Estimated by a model fitted to DFT

- BN [F-43m], Al on B's site next to Lu on B's site: ML-HSE06 binding energy (energy released on pairing) for Al_B× + Lu_B× -> (Al_B-Lu_B)× -0.21 eV
- cubic GaP, Be_Ga–Niᵢ complex: ML-predicted HSE06 binding energy (energy released on pairing) for neutral defects 1.27 eV